Machine-learning estimates, not calculations

We ran estimated r2SCAN+rVV10 on rhombohedral SrSn₂As₂(0001) with a bcc Cs(111) overlayer and found that its work per unit area to separate the interface into two free surfaces is 0.51 J m-2.
When Pa-3 CuS2(110) on I4/mmm ZrAl3(001) is calculated with estimated r2SCAN+rVV10, the work per unit area to separate the interface into two free surfaces is 2.78 J m-2.
When tetragonal SnO₂(100) with a bcc V(100) overlayer is calculated with estimated r2SCAN+rVV10 (remark: this method failed a lab check: work of separation), the work per unit area to separate the interface into two free surfaces is 4.7 J m-2.
When the Ti(0001)/CuAl2-structured Ta₂Si(112) interface is calculated with estimated r2SCAN+rVV10 (remark: this method has passed no lab check, and failed one on pairs that react), the reversible work per unit area to separate the interface into two free surfaces is 4.65 J m-2.
When the Cu₃Au(111)/B-type pentoxide-structured Ta₂O₅(111) interface is calculated with estimated r2SCAN+rVV10 (remark: this method failed a lab check: a work of adhesion's change between two substrates), the reversible work per unit area to separate the interface into two free surfaces is 0.85 J m-2.
We ran estimated r2SCAN+rVV10 on Pm-3m MgAu(110) on P6/mmm FeSn(10-10) and found that its work per unit area to separate the interface into two free surfaces is 1.76 J m-2.
We ran estimated r2SCAN+rVV10 on cubic Ca₃BiN(100) with a rhombohedral B(011̄2) overlayer and found that its work per unit area to separate the interface into two free surfaces is 2.08 J m-2.
When R-3m RbLaO2(10-14) on Fd-3m La2Zr2O7(110) is calculated with estimated r2SCAN+rVV10, the work per unit area to separate the interface into two free surfaces is 0.99 J m-2.
We ran estimated r2SCAN+rVV10 on hexagonal BaAgP(112̄0) with a rhombohedral MoB₂(101̄4) overlayer (remark: this method failed a lab check: work of separation) and found that its work per unit area to separate the interface into two free surfaces is 2.18 J m-2.
We ran estimated r2SCAN+rVV10 on the Al(001)/ilmenite-structured ZnTiO₃(101̄4) interface (remark: this method failed a lab check: a work of adhesion's change between two substrates) and found that its reversible work per unit area to separate the interface into two free surfaces is 1.42 J m-2.
We ran estimated r2SCAN+rVV10 on tetragonal AuI(001) with a C40 TaGe₂(0001) overlayer (remark: this method failed a lab check: work of separation) and found that its work per unit area to separate the interface into two free surfaces is 0.71 J m-2.
When rock-salt TbAs(100) with a cubic Sr₃SnO(100) overlayer is calculated with estimated r2SCAN+rVV10, the work per unit area to separate the interface into two free surfaces is 1.2 J m-2.